ML-DFT-r2SCAN gives amorphous In51P49 oxide (remark: a learned potential made the glass) a dielectric constant κ (static) of 9.4.

ML-HSE06 + spin-orbit coupling predicts that Al0.625Ga0.375As/In0.5625Al0.1875Ga0.25As on GaAs(001) (remark: this method failed a lab check) has a VBM of Al0.625Ga0.375As relative to In0.5625Al0.1875Ga0.25As of -0.43 eV.

ML-r²SCAN+U gives LuMnF7 [P21/m] a formation energy per atom of -3.35 eV per atom.

ML-r²SCAN and r²SCAN+rVV10 gives monoclinic Ba2CdSeS2 [#5] a high-frequency dielectric constant of 5.18.

ML-DFT-r2SCAN predicts that amorphous Y–Si–O–N (25 at.% Y, 16 at.% Si, 37.7 at.% O and 21.2 at.% N) (remark: a learned potential made the glass) has a formation energy of -2.74 eV per atom.

ML-DFT-r2SCAN gives a (010)-oriented monoclinic In2Sb3N7 surface [#15] an ionisation energy of 5.28 eV.

ML-DFT-r2SCAN predicts that a (100)-oriented monoclinic sodium lanthanum sulfide surface [#11] has a surface formation energy of 0.48 J m⁻².

ML-DFT-r2SCAN gives a Re3Fe/amorphous SiO2 gate stack (remark: a learned potential made the glass; this method failed a lab check) a metal gate effective work function of 4.32 eV.